compound, space group, theory, electron effective mass [m0]
Tl6Sn5Pt5Br6O10F10, Cmcm, ML-r2SCAN+rVV10, 0.91
Rb6OCl4, R-3c, ML-r2SCAN+rVV10, 0.45
Tl2LaCeS4, P2/m, ML-r2SCAN+rVV10, 6.9
RhScO3, R-3, ML-r2SCAN, 2.30